Rough figures, taken from calculations and perturbed at random.

Property: interface segregation energy with respect to a bulk-like site in Si0.5Ge0.5; system: Cu in an interfacial interstitial site of the Si0.5Ge0.5/Si(111) heterostructure (impurity sheet density 0.65×10¹⁴ cm⁻²) (remark: another sort of site lies lower; the alloy is an ordered stand-in); approximate r2SCAN meta-GGA value: about -0.22 eV.
If you need the ΔΦBn for an amorphous Ti0.33(Si,Ge)0.67 contact to Si0.5Ge0.5 with Ga replacing Ge at film site 3 (neighbors: 4 Ti + 2 Si, sample 3), approximate HSE06 with spin–orbit coupling gives 0.20 eV.
For a system consisting of the cubic PbTiO3(110)/CuInS2(110) interface, the approximate r2SCAN+rVV10 with HSE06 band edges ΔEc (PbTiO3 relative to CuInS2) is 0.08 eV.
Q: What is the approximate HSE06 with spin–orbit coupling ΔΦBn for sample 6 of the Si/amorphous Ti0.50Si0.50 junction with Si replaced by P at site 10 of the film (neighbour shell of 4 Ti and 4 Si)? A: about 0.05 eV.
Q: What is the approximate HSE06 with spin–orbit coupling ΔEv (In0.75Ga0.25As0.4375P0.5625 relative to In0.4375Al0.3125Ga0.25As0.25P0.75) for the In0.75Ga0.25As0.4375P0.5625–In0.4375Al0.3125Ga0.25As0.25P0.75 heterointerface, (001) orientation, at the in-plane lattice constant of GaAs? A: 0.33 eV.
We report the approximate r2SCAN with HSE06 band edges Schottky barrier Φp for ZrBi/GaN(000-1) (remark: this method failed its lab check) as 2.13 eV.
The predicted Schottky barrier Φp for RuZn3/InAs(100) (remark: this method failed its lab check), using approximate r2SCAN with HSE06 band edges, is 0.6 eV.
The predicted Schottky barrier Φp for a Ta2AlC(0001) contact on Ag2BaSnS4(010) (remark: this method failed a lab check: a barrier's change between two metals on one substrate), using approximate r2SCAN+rVV10 with HSE06 band edges, is 0.43 eV.
